Surrogate-model predictions

3C-silicon carbide (F-43m, #216), potassium–hydrogen complex (K(i)–H(i)) by ML-predicted HSE06 (remark: shallow levels aren't counted) => transition level below conduction band (+2/0) 0.96 eV